{"compound": "orthorhombic SrGa₂B₂O₇(1 1 0) slab", "space_group": "Cmcm", "system": "from the bulk band edges", "method": "ML-HSE06", "IP [eV]": 7.86}